ML estimates for materials that may not exist:

ML-r2SCAN meta-GGA run on Er₂V₅As₃Pt₅ (P-1), neutral vacancy on the vanadium sublattice (v_V), V-rich finished: formation energy = 1.62 eV
ML-r2SCAN+rVV10 run on tungsten sulfide selenide (P-3m1), neutral vacancy on the selenium sublattice (VSe), Se-rich finished: formation energy = 2.97 eV
ML-r2SCAN meta-GGA run on Ba₁₁Ir₄O₂₄ (I4₁/a), neutral vacancy on the barium sublattice (VBa), Ba-rich finished: formation energy = 7.12 eV
ML-r2SCAN meta-GGA run on Ti₉C₂N₄ (P-3c1), neutral vacancy on the nitrogen sublattice (VN), N-rich finished: formation energy = 4.00 eV
ML-r2SCAN meta-GGA run on Mg3Au2Pd (P3112), neutral Mg vacancy, Mg-rich finished: formation energy = 1.64 eV
ML-r2SCAN meta-GGA run on La₃TaO₇ (P-42₁c), neutral vacancy on the lanthanum sublattice (VLa), La-rich finished: formation energy = 12.50 eV
ML-r2SCAN meta-GGA run on Zr3B2CS2 (P3m1), neutral S vacancy, S-rich finished: formation energy = 3.85 eV
ML-r2SCAN meta-GGA run on Zn₂HfGeW₂O₁₂ (Pnc2), neutral vacancy on the zinc sublattice (VZn), Zn-rich finished: formation energy = 6.64 eV
ML-r2SCAN meta-GGA run on ScRu₄Sn₆ (I-42m), neutral vacancy on the ruthenium sublattice (VRu), Ru-rich finished: formation energy = 0.86 eV
ML-r2SCAN meta-GGA run on Pd₃O₂ (Pnma), neutral vacancy on the oxygen sublattice (VO), O-rich finished: formation energy = 1.91 eV
ML-r2SCAN+rVV10 run on C₁₂H₁₂N₂O₇ (P2₁2₁2), neutral vacancy on the oxygen sublattice (VO), O-rich finished: formation energy = 1.99 eV
ML-r2SCAN meta-GGA run on Al16ZnIn6Ga2As2P24 (P-1), neutral Al vacancy, Al-rich finished: formation energy = 3.88 eV